Surrogate-model predictions

baddeleyite-type HfO2, Al incorporated on the Hf sublattice next to Be at an interstitial site
functional: ML-predicted DFT-HSE06
binding energy of the complex (positive = bound) for Al_Hf^- + Be_i^2+ -> (Al_Hf–Be_i)^+: 1.47 eV

3C-SiC (F-43m), F incorporated on the Si sublattice next to In incorporated on the Si sublattice
functional: ML-predicted DFT-HSE06
binding energy of the complex (positive = bound) for F_Si^0 + In_Si^- -> (F_Si–In_Si)^-: 0.93 eV